Formula, Symmetry, Method, Remark, Result
Ti6CoGe2, P-62m, ML-r2SCAN, -, modulus of rigidity (G) 76 GPa
Si0.86B0.14O0.905N0.683 glass, -, ML-r²SCAN+rVV10, a learned potential made the glass, elastic modulus 131 GPa